Within ML-r2SCAN, orthorhombic LiZr2(NbO4)3 in Pbca, #61 is found to have an isochoric specific heat at 298 K of 0.512 J/(g K). monoclinic Cd2MnWO6 in P21/c, #14 was studied in ML-r²SCAN+U, where its isochoric specific heat at 298 K equals 0.360 J/(g K). LiInHPO3 in C2 was studied in ML-r²SCAN+rVV10, where its isochoric specific heat at 298 K equals 0.553 J/(g K). Within ML-r²SCAN+U, orthorhombic Sr3ZnTiO6 in Cmcm, #63 is found to have an isochoric specific heat at 298 K of 0.485 J/(g K). monoclinic LaSbO4 in P21, #4 was studied in ML-r²SCAN+rVV10, where its isochoric specific heat at 298 K equals 0.358 J/(g K). monoclinic YVO4 in C2/m, #12 was studied in ML-r²SCAN+U, where its isochoric specific heat at 298 K equals 0.546 J/(g K). BeGa2Te4 in I-4 was studied in ML-r²SCAN+rVV10, where its isochoric specific heat at 298 K equals 0.244 J/(g K). Within ML-r²SCAN+rVV10, KTlO in C2/m is found to have an isochoric specific heat at 298 K of 0.270 J/(g K). monoclinic RuVF5 in C2/c, #15 was studied in ML-r²SCAN+U, where its isochoric specific heat at 298 K equals 0.587 J/(g K). Within ML-r²SCAN+rVV10, trigonal Ag2NpBr6 in P31m, #157 is found to have an isochoric specific heat at 298 K of 0.237 J/(g K). Within ML-r2SCAN, trigonal Ca9Si3N2 in P-3m1, #164 is found to have an isochoric specific heat at 298 K of 0.672 J/(g K). tetragonal Ba2AlO3F in P4/nmm, #129 was studied in ML-r2SCAN, where its isochoric specific heat at 298 K equals 0.393 J/(g K).